At the ML-r2SCAN+rVV10 level, P2 Sb1 Te4 in C2/m (remark: probably metallic, and in good metals electrons carry most of the heat) shows a minimal lattice thermal conductivity (k_min) of 0.335 W/m·K. According to ML-r2SCAN+rVV10, DyAgCu2Te4 in P-1 (remark: probably metallic, and in good metals electrons carry most of the heat) has a minimal lattice thermal conductivity (k_min) of 0.386 W/m·K. According to ML-r²SCAN, Ba2MnCd2As2O2 in P4/mmm has a minimal lattice thermal conductivity (k_min) of 0.672 W/m·K. According to ML-r²SCAN, Mg14Ga42NiRu7 in P-3m1 (remark: probably metallic, and in good metals electrons carry most of the heat) has a minimal lattice thermal conductivity (k_min) of 0.810 W/m·K. At the ML-r²SCAN level, Cs1 Gd1 S2 in Pnma shows a minimal lattice thermal conductivity (k_min) of 0.467 W/m·K. At the ML-r²SCAN level, Rh5 Th1 in P6/mmm (remark: probably metallic, and in good metals electrons carry most of the heat) shows a minimal lattice thermal conductivity (k_min) of 0.87 W/m·K. According to ML-r²SCAN, Cr3 Ga6 Ni2 Ti2 in Ama2 (remark: probably metallic, and in good metals electrons carry most of the heat) has a minimal lattice thermal conductivity (k_min) of 1.10 W/m·K. At the ML-r²SCAN level, Co3 Ge1 Si2 in P6/mmm (remark: probably metallic, and in good metals electrons carry most of the heat) shows a minimal lattice thermal conductivity (k_min) of 1.64 W/m·K. According to ML-r2SCAN+rVV10, As2 Au8 Bi4 Ir3 Os1 Sn2 in C2/m (remark: probably metallic, and in good metals electrons carry most of the heat) has a minimal lattice thermal conductivity (k_min) of 0.450 W/m·K. According to ML-r²SCAN, Ca6 Lu3 Mg9 Pd17 in Im3̄m (remark: probably metallic, and in good metals electrons carry most of the heat) has a minimal lattice thermal conductivity (k_min) of 0.634 W/m·K. According to ML-r²SCAN, Ba3ZrIr2O9 in P63/mmc has a minimal lattice thermal conductivity (k_min) of 1.08 W/m·K. At the ML-r²SCAN level, LaPdAuSn2 in P4/nmm (remark: probably metallic, and in good metals electrons carry most of the heat) shows a minimal lattice thermal conductivity (k_min) of 0.491 W/m·K. At the ML-r²SCAN level, Nd12 P3 S10 Sc2 in F4̄3m (remark: probably metallic, and in good metals electrons carry most of the heat) shows a minimal lattice thermal conductivity (k_min) of 0.717 W/m·K. According to ML-r²SCAN, Mo3 Nb2 Ti2 in C2/m (remark: probably metallic, and in good metals electrons carry most of the heat) has a minimal lattice thermal conductivity (k_min) of 0.94 W/m·K. According to ML-r²SCAN, Bi2 Li8 Mo1 O10 in C2/m has a minimal lattice thermal conductivity (k_min) of 1.20 W/m·K. According to ML-r²SCAN, Au4 Sc15 Zn8 Zr3 in Pc (remark: probably metallic, and in good metals electrons carry most of the heat) has a minimal lattice thermal conductivity (k_min) of 0.748 W/m·K. According to ML-r²SCAN, Cr1 Sn1 Y1 in I4/mmm (remark: probably metallic, and in good metals electrons carry most of the heat) has a minimal lattice thermal conductivity (k_min) of 0.676 W/m·K. At the ML-r²SCAN level, Nb6Fe6Si2Pd in I4/mmm (remark: probably metallic, and in good metals electrons carry most of the heat) shows a minimal lattice thermal conductivity (k_min) of 1.17 W/m·K. At the ML-r²SCAN level, YRh5Sb2 in Immm (remark: probably metallic, and in good metals electrons carry most of the heat) shows a minimal lattice thermal conductivity (k_min) of 0.781 W/m·K. According to ML-r²SCAN, Sc3CuSiSe7 in P63 has a minimal lattice thermal conductivity (k_min) of 0.649 W/m·K. According to ML-r²SCAN, As7 Cu2 La1 Sc7 Si3 in I4/mmm (remark: probably metallic, and in good metals electrons carry most of the heat) has a minimal lattice thermal conductivity (k_min) of 0.97 W/m·K. At the ML-r2SCAN+rVV10 level, Au1 In1 Te2 in P2₁/c shows a minimal lattice thermal conductivity (k_min) of 0.257 W/m·K. At the ML-r²SCAN level, Nd1 Se6 Y3 in P2₁/m shows a minimal lattice thermal conductivity (k_min) of 0.567 W/m·K. At the ML-r²SCAN level, Mg3 Mn1 N4 in Pmn2₁ (remark: probably metallic, and in good metals electrons carry most of the heat) shows a minimal lattice thermal conductivity (k_min) of 1.71 W/m·K. At the ML-r²SCAN level, Hf4 Mg1 Pd1 Zn6 Zr4 in P4/mmm (remark: probably metallic, and in good metals electrons carry most of the heat) shows a minimal lattice thermal conductivity (k_min) of 0.705 W/m·K. According to ML-r²SCAN, Al1 Cu2 Sr1 in P6₃/mmc (remark: probably metallic, and in good metals electrons carry most of the heat) has a minimal lattice thermal conductivity (k_min) of 0.688 W/m·K. According to ML-r²SCAN, F48 Ni1 Ru8 Sr7 in P1 has a minimal lattice thermal conductivity (k_min) of 0.743 W/m·K. According to ML-r²SCAN, SrFeSeS in P3m1 has a minimal lattice thermal conductivity (k_min) of 0.584 W/m·K. According to ML-r²SCAN, BaYMg2 in P4/mmm (remark: probably metallic, and in good metals electrons carry most of the heat) has a minimal lattice thermal conductivity (k_min) of 0.427 W/m·K. According to ML-r²SCAN, C1 S5 Y6 in C2/m (remark: probably metallic, and in good metals electrons carry most of the heat) has a minimal lattice thermal conductivity (k_min) of 1.00 W/m·K. At the ML-r2SCAN+U level, In1 O4 Rh1 in P2₁/c shows a minimal lattice thermal conductivity (k_min) of 1.45 W/m·K. According to ML-r²SCAN, ZnPdSc in I4mm (remark: probably metallic, and in good metals electrons carry most of the heat) has a minimal lattice thermal conductivity (k_min) of 0.83 W/m·K.